Estimates for ideal, clean interfaces

We ran ML-predicted r2SCAN+rVV10 on Ni3Se2(10-11) deposited on CuAl(001) and found that its work of separation is 1.73 J m⁻².

When Pd5B2(100) deposited on hexagonal GaN(11-20) is calculated with ML-predicted r2SCAN+rVV10 (remark: this method failed a lab check: work of separation), the work of separation is 2.18 J m⁻².

We ran ML-predicted r2SCAN+rVV10 on Ta5Si3(110) deposited on Ir3Ge7(110) and found that its work of separation is 3.79 J m⁻².

We ran ML-predicted r2SCAN+rVV10 on Ti5Si3(10-10) deposited on LiPb(01-12) and found that its work of separation is 1.94 J m⁻².

When Ni3Sn4(100) deposited on SmSF(001) is calculated with ML-predicted r2SCAN+rVV10 (remark: this method failed a lab check: work of separation), the work of separation is 1.45 J m⁻².

When Pd2Si(0001) deposited on Hf(0001) is calculated with ML-predicted r2SCAN+rVV10, the work of separation is 4.45 J m⁻².

When CoSi2(110) deposited on NiMnSb(111) is calculated with ML-predicted r2SCAN+rVV10, the work of separation is 3.23 J m⁻².

When TiAl3(112) deposited on AlGa3N4(010) [wurtzite (11-20)] is calculated with ML-predicted r2SCAN+rVV10 (remark: this method failed a lab check: work of separation), the work of separation is 2.61 J m⁻².

We ran ML-predicted r2SCAN+rVV10 on Au(111) deposited on Pt2B(10-10) and found that its work of separation is 2.51 J m⁻².

We ran ML-predicted r2SCAN+rVV10 on R-3m KYS2(0001) on R-3m Ge4As2Te7(0001) and found that its work of separation is 0.25 J m⁻².

When YB12(100) deposited on TiTc(111) is calculated with ML-predicted r2SCAN+rVV10, the work of separation is 5.09 J m⁻².

We ran ML-predicted r2SCAN+rVV10 on Ti2AlN(0001) deposited on TbHg(111) and found that its work of separation is 3.16 J m⁻².